Surrogate-model predictions

[ML-r2SCAN+rVV10] Fd-3m Ge(111) on Pbcm CaNb2O4(010): work of interfacial separation = 1.4 J/m²
[ML-r2SCAN+rVV10] Ti2O (01-11) (P-3m1) on top of In (001) (I4/mmm): work of interfacial separation = 2 J/m²
[ML-r2SCAN+rVV10] BaMg2P2 (0001) (P-3m1) on top of BaZnO2 (0001) (P3121): work of interfacial separation = 1.2 J/m²
[ML-r2SCAN+rVV10] Pnma K2SO4(100) on R-3m Al4C3(0001): work of interfacial separation = 0.4 J/m²
[ML-r2SCAN+rVV10] Hf (0001)/KBr (110) interface (remark: this method failed a lab check: a work of adhesion's change between two substrates): work of separation (WoS) = 0.7 J/m²
[ML-r2SCAN+rVV10] TiSi (110) (Pnma) on top of Ag (100) (Fm-3m): work of interfacial separation = 2 J/m²
[ML-r2SCAN+rVV10] PbI2 (0001) (P63mc) [4H polytype] on top of Cu2ZnGeSe4 (001) (I-42m): work of interfacial separation = 0.3 J/m²
[ML-r2SCAN+rVV10] ZrNi3 (10-10) (P63/mmc) on top of RbI (100) (Fm-3m) (remark: this method failed a lab check: work of separation): work of interfacial separation = 0.7 J/m²
[ML-r2SCAN+rVV10] Ta2Ni (110) (I4/mcm) on top of Mg (0001) (P63/mmc): work of interfacial separation = 2.9 J/m²
[ML-r2SCAN+rVV10] Cu3TaSe4 (110) (P-43m) on top of CaTiO3 (001) (Pnma): work of interfacial separation = 0.8 J/m²
[ML-r2SCAN+rVV10] SrO (100) (Fm-3m) on top of NdSF (001) (P4/nmm): work of interfacial separation = 0.5 J/m²
[ML-r2SCAN+rVV10] Mo5Si3 (110) (I4/mcm) on top of RuB2 (001) (Pmmn): work of interfacial separation = 4.6 J/m²
[ML-r2SCAN+rVV10] LaCuO2 (01-12) (R-3m) on top of CuPN2 (110) (I-42d): work of interfacial separation = 1.6 J/m²
[ML-r2SCAN+rVV10] Pb (111)/GaN (10−10) interface (remark: this method failed its lab check): work of separation (WoS) = 1 J/m²
[ML-r2SCAN+rVV10] Ni2Ge (001) (Pnma) on top of Fe2B (001) (I4/mcm): work of interfacial separation = 4.4 J/m²
[ML-r2SCAN+rVV10] Ti3O (10-10) (P-31c) on top of SrPd5 (11-21) (P6/mmm): work of interfacial separation = 3.9 J/m²
[ML-r2SCAN+rVV10] HfN (100) (Fm-3m) on top of Ca2PI (10-14) (R-3m) (remark: this method failed a lab check: work of separation): work of interfacial separation = 0.9 J/m²
[ML-r2SCAN+rVV10] Mg (10-11) (P63/mmc) on top of Zr (10-11) (P63/mmc): work of interfacial separation = 2.5 J/m²
[ML-r2SCAN+rVV10] ScGe2 (001) (Cmcm) on top of Ti3Se4 (10-10) (P63/m): work of interfacial separation = 1.4 J/m²
[ML-r2SCAN+rVV10] SnF4 (001) (I4/mmm) on top of CaSnO3 (01-12) (R-3): work of interfacial separation = 0.6 J/m²
[ML-r2SCAN+rVV10] Im-3m Ta(110) on Pm-3m BaMoO3(100): work of interfacial separation = 3.8 J/m²
[ML-r2SCAN+rVV10] NiMnSb (110) (F-43m) on top of ZrO2 (100) (P42/nmc) (remark: this method failed a lab check: work of separation): work of interfacial separation = 1.4 J/m²
[ML-r2SCAN+rVV10] Pd (111)/YAlO3 (001) interface (remark: this method failed a lab check: a work of adhesion's change between two substrates): work of separation (WoS) = 1.5 J/m²
[ML-r2SCAN+rVV10] Fm-3m Li2S(110) on Pm-3m SrZrO3(100): work of interfacial separation = 0.9 J/m²